Estimates, from a fitted model

# ML-estimated elastic constant C12 [GPa]
Ti₀.₉₅Zr₀.₀₅B₁.₉₇, 54
Ni0.6Au0.4, 140
CrMoTa (Im3̄m, No. 229), 180
Na2O2Sr, 34
Mg₁.₂Cd₀.₈Si, 31
Br₆Ca₂Mg (P4̄b2, No. 117), 15
Ti₀.₅V₀.₅B₁.₉₇, 90
CoHf₆Si₂, 100
CF₆Zn, 8
Sn₃V₅, 67
Fe0.72Ni0.28, 110
Ba₃F₈Sn, 37
Rb2ZnFe2F8, 47
Mg₀.₉₉Mn₀.₀₁O₂H₂, 43
Co₃P (tricobalt phosphide), 160
Ge₀.₇Mn₀.₃, 36
As₃Cs₃F₂₅Na₃Sn, 10
Hf0.2Zr0.8, 70
NbAl1.82Cu0.18, 80
F, 3.6
Rb0.7K0.3I, 4.5
F₃SrTl, 28
Fe₂N₂OPr, 110
AgBiCs₂F₆, 35